ML estimates for materials that may not exist (not simulated directly)

Calculations on triclinic Cu4 Ir1 Lu3 O15 Rb1 [P1̄, no. 2] with ML-HSE06 yield an optical dielectric constant of 7.29.
With ML-HSE06, we obtain for monoclinic B1 K3 S3 [P2₁/c, no. 14] an optical dielectric constant of 3.16.